Machine-learning estimates, not calculations

- InSiTe3 (0001) with a V3Sb (111) overlayer: ML-r²SCAN+rVV10 (remark: this method failed a lab check: work of separation) interface separation energy 2.49 J/m^2